Rough figures, taken from calculations and perturbed at random.

Within the approximate hybrid DFT (HSE06) approximation, the interfacial segregation energy (Si bulk reference) for Cu as an interstitial at the interface of Si0.5Ge0.5 on Si(110) (1.19×10¹⁴ per cm²) (remark: the alloy is an ordered stand-in) takes the value about -0.07 eV.
Turning to an interfacial Be impurity occupying the Al, Ga or In site in the In0.5Al0.5P-on-In0.5Ga0.5P(001) heterostructure (0.78·10¹⁴ at./cm²), the approximate DFT (r2SCAN) impurity segregation energy (interface minus bulk In0.5Ga0.5P) amounts to about 0.04 eV.
Approximate DFT (r2SCAN) | B in place of Al, Ga or In at the interface of In0.5Al0.5As on In0.5Ga0.5As(001) (1.44×10¹⁴ per cm²) | impurity segregation energy (interface minus bulk In0.5Ga0.5As) | -0.1 eV
Modelling Fe in place of Al, Ga or In at the interface of In0.5Al0.5As on In0.5Ga0.5As(001) (1.44×10¹⁴ per cm²) with approximate DFT (r2SCAN), one finds that the impurity segregation energy (interface minus bulk In0.5Al0.5As) is about -0.01 eV.
Here the interfacial segregation energy (Si bulk reference) for C in place of Ge or Si at the interface of Ge on Si(111) (1.95×10¹⁴ per cm²) is given by approximate hybrid DFT (HSE06) as -0.08 eV.
The approximate DFT (r2SCAN) data give the impurity segregation energy (interface minus bulk In0.5Ga0.5As) for an interfacial Ge impurity occupying the Al, Ga or In site in the In0.5Al0.5As-on-In0.5Ga0.5As(001) heterostructure (1.44·10¹⁴ at./cm²) as 0.04 eV.
Evaluating the impurity segregation energy (interface minus bulk Si0.75Ge0.25) for an interstitial Na atom at the Si0.75Ge0.25-on-Si(110) interface (1.19·10¹⁴ at./cm²) (remark: the alloy is an ordered stand-in) with approximate DFT (r2SCAN) gives about -0.02 eV.
For a system consisting of interfacial B occupying Ga or In lattice sites in the In0.5Ga0.5P/GaAs(001) heterostructure (1.56·10¹⁴ at./cm²), the approximate DFT (r2SCAN) impurity segregation energy (interface minus bulk GaAs) is about -0.17 eV.
